Learned estimates of DFT results (not simulated directly).

[ML-r²SCAN+rVV10] Ru12Ti5ScY9N [Pm]: shear modulus μ = 52 GPa